Estimated by a model fitted to DFT

{"formula": "α-W(100)/tetragonal BiOBr(001) interface", "xc": "ML-predicted r²SCAN+rVV10", "remark": "this method failed a lab check: work of separation", "work of separation (WoS) [J/m^2]": 0.78}
{"formula": "bcc K(111)/hexagonal Dy(0001) interface", "xc": "ML-predicted r²SCAN+rVV10", "work of separation (WoS) [J/m^2]": 0.64}
{"formula": "orthorhombic ZrSi(010)/cubic ScNiBi(100) interface", "xc": "ML-predicted r²SCAN+rVV10", "remark": "this method failed a lab check: work of separation", "work of separation (WoS) [J/m^2]": 2.4}
{"formula": "hexagonal Zr5Al3C(0001)/cubic InP(111)B interface", "xc": "ML-predicted r²SCAN+rVV10", "remark": "this method failed a lab check: work of separation", "work of separation (WoS) [J/m^2]": 2.85}
{"formula": "Pm-3m LaMg(100) on P63/mmc Lu(0001)", "xc": "ML-predicted r²SCAN+rVV10", "work of separation (WoS) [J/m^2]": 1.85}
{"formula": "hexagonal Cd(0001)/hexagonal Tb(0001) interface", "xc": "ML-predicted r²SCAN+rVV10", "work of separation (WoS) [J/m^2]": 1.95}
{"formula": "α-Nd2S3(101)/rock-salt MgO(100) interface", "xc": "ML-predicted r²SCAN+rVV10", "work of separation (WoS) [J/m^2]": 0.47}
{"formula": "Fm-3m Na2S(111) on Pnma GeSe(100)", "xc": "ML-predicted r²SCAN+rVV10", "work of separation (WoS) [J/m^2]": 0.32}
{"formula": "anti-ThCr2Si2-type Gd2BiO2(101)/tetragonal Ba4As2O(101) interface", "xc": "ML-predicted r²SCAN+rVV10", "remark": "this method failed a lab check: work of separation", "work of separation (WoS) [J/m^2]": 1.14}
{"formula": "cubic MgSe2(110)/cubic Si(110) interface", "xc": "ML-predicted r²SCAN+rVV10", "work of separation (WoS) [J/m^2]": 1.76}
{"formula": "interface between Cu3Au(111) and TiAl-terminated Ti3AlC(111) (antiperovskite structure)", "xc": "ML-predicted r²SCAN+rVV10", "remark": "this method has passed no lab check, and failed one on pairs that react", "interfacial cleavage energy [J/m^2]": 3.59}
{"formula": "α-Al(100)/hexagonal Ni3N(10-11) interface", "xc": "ML-predicted r²SCAN+rVV10", "work of separation (WoS) [J/m^2]": 4.49}
{"formula": "Fd-3m Co3O4(100) on F-43m ZnSe(100)", "xc": "ML-predicted r²SCAN+rVV10", "work of separation (WoS) [J/m^2]": 1.73}
{"formula": "L12 Ni3Si(110)/cubic Bi4Si3O12(110) interface", "xc": "ML-predicted r²SCAN+rVV10", "remark": "this method failed a lab check: work of separation", "work of separation (WoS) [J/m^2]": 1.49}
{"formula": "interface between CuZn(110) and W2C(111) (ζ-Fe2N structure)", "xc": "ML-predicted r²SCAN+rVV10", "remark": "this method has passed no lab check, and failed one on pairs that react", "interfacial cleavage energy [J/m^2]": 3}
{"formula": "A15 Cr3Si(100)/tetragonal AgTaF6(001) interface", "xc": "ML-predicted r²SCAN+rVV10", "remark": "this method failed a lab check: work of separation", "work of separation (WoS) [J/m^2]": 1.52}
{"formula": "tetragonal FePd(101)/tetragonal GeO2(100) interface", "xc": "ML-predicted r²SCAN+rVV10", "remark": "this method failed a lab check: work of separation", "work of separation (WoS) [J/m^2]": 1.12}
{"formula": "Fm-3m Cu(100) on P63/mmc Ti(10-10)", "xc": "ML-predicted r²SCAN+rVV10", "work of separation (WoS) [J/m^2]": 4.02}
{"formula": "hexagonal GaS(0001)/hexagonal BeO(11-20) interface", "xc": "ML-predicted r²SCAN+rVV10", "work of separation (WoS) [J/m^2]": 0.3}
{"formula": "orthorhombic InS(010)/4H-CdBr2(0001) interface", "xc": "ML-predicted r²SCAN+rVV10", "work of separation (WoS) [J/m^2]": 0.19}
{"formula": "tetragonal CoPt(100)/cubic Cu3Au(111) interface", "xc": "ML-predicted r²SCAN+rVV10", "work of separation (WoS) [J/m^2]": 3.24}
{"formula": "P63/mmc Tc(0001) on I41/amd Sn(100)", "xc": "ML-predicted r²SCAN+rVV10", "work of separation (WoS) [J/m^2]": 2.86}
{"formula": "hexagonal Tc(10-10)/hexagonal Ru(0001) interface", "xc": "ML-predicted r²SCAN+rVV10", "work of separation (WoS) [J/m^2]": 5.2}
{"formula": "AlB2-type YSi2(10-11)/orthorhombic CrB(010) interface", "xc": "ML-predicted r²SCAN+rVV10", "work of separation (WoS) [J/m^2]": 3.57}
{"formula": "P63/mmc MoS2(0001) on R-3m YOF(0001)", "xc": "ML-predicted r²SCAN+rVV10", "work of separation (WoS) [J/m^2]": 0.31}
{"formula": "interface between Sb(0001) and MgB2(10−11) (aluminium diboride structure)", "xc": "ML-predicted r²SCAN+rVV10", "remark": "this method has passed no lab check, and failed one on pairs that react", "interfacial cleavage energy [J/m^2]": 0.9}
{"formula": "tetragonal NbAs(103)/trigonal Co2AlSi2(0001) interface", "xc": "ML-predicted r²SCAN+rVV10", "work of separation (WoS) [J/m^2]": 1.9}
{"formula": "interface between Sr(001) and NbN(001) (rock salt structure)", "xc": "ML-predicted r²SCAN+rVV10", "remark": "this method has passed no lab check, and failed one on pairs that react", "interfacial cleavage energy [J/m^2]": 1.17}
{"formula": "hexagonal NbN(10-12)/AuCu3-type TmIn3(100) interface", "xc": "ML-predicted r²SCAN+rVV10", "work of separation (WoS) [J/m^2]": 3.04}
{"formula": "cubic ZrB12(100)/D88 Ti5Si3(10-10) interface", "xc": "ML-predicted r²SCAN+rVV10", "work of separation (WoS) [J/m^2]": 4.6}
{"formula": "tetragonal CoPt(100)/monoclinic Ga2S3(010) interface", "xc": "ML-predicted r²SCAN+rVV10", "remark": "this method failed a lab check: work of separation", "work of separation (WoS) [J/m^2]": 1.15}
{"formula": "C49 ZrSi2(010)/L-Mg2NF(001) interface", "xc": "ML-predicted r²SCAN+rVV10", "remark": "this method failed a lab check: work of separation", "work of separation (WoS) [J/m^2]": 1.35}